Learned estimates of DFT results for materials that may not exist

Compound  Space group  System  Theory  Remark  Result
Ni5Ge  C2/m  (11-3) surface  ML-DFT-r2SCAN  -  specific surface energy 1.84 J m⁻²
RbAg2PO4  I-42m  N on O's site  an ML model of the study of a defect (r²SCAN, against HSE06's band edges)  further charges may be stable  defect formation energy for a midgap Fermi level, minimized over the allowed atomic chemical potentials 3.70 eV
Sr₂ZnSeO₆  No. 148  (02-21) slab  ML-DFT-r2SCAN  -  specific surface energy 1.09 J m⁻²
ZnBe₂Se₃  No. 43  -  ML-DFT-r2SCAN  without LO-TO splitting  highest phonon wavenumber at q = 0 (without LO–TO splitting) 542 cm^-1
Al  No. 225  dilute solid solution of gold  ML-DFT-r2SCAN  -  enthalpy of solution from the pure element -0.47 eV
Mo (110) deposited on YVO₄ (110)  -  -  ML-r²SCAN+rVV10  this method failed a lab check  ideal work of separation 1.66 J m⁻²
amorphous Ge36Ga23Se41  -  -  ML-DFT-r2SCAN  a learned potential made the glass  static k value 17.2
Y₂₄CdIn₇C₄  No. 38  -  ML-r²SCAN+rVV10  -  intraband plasma frequency 1.28 eV
LiTi₃GeSb₂  No. 164  -  ML-r²SCAN+rVV10  -  estimated band gap Eg 0.00 eV
La₂HgS₄  No. 12  neutral Hg vacancy (V_Hg), Hg-rich conditions  ML-r²SCAN+rVV10  -  formation energy E_f 2.23 eV
ReSi on InGaAs2(110)  -  -  ML-DFT-r2SCAN  -  interface energy per unit area 1.56 J m⁻²
Ra₂Sr₂P₂O  No. 139  temp. 300 K  ML-r²SCAN+rVV10  -  isotopically pure lattice thermal conductivity 2.07 W m⁻¹ K⁻¹
Ca₂GaTaO₆  No. 14  neutral O vacancy (V_O), O-rich conditions  ML-DFT-r2SCAN  -  formation energy E_f 6.05 eV
crystalline AuTc on an amorphous ZrO₂ substrate  -  -  ML-DFT-r2SCAN  a learned potential made the glass  ideal work of separation with unrelaxed surfaces 1.46 J m⁻²
Ce₂YS₃F₃  No. 146  -  ML-DFT-r2SCAN  -  estimated band gap Eg 0.61 eV
Na (110) deposited on ZrC (001)  -  -  ML-r²SCAN+rVV10  this method failed a lab check  ideal work of separation 0.87 J m⁻²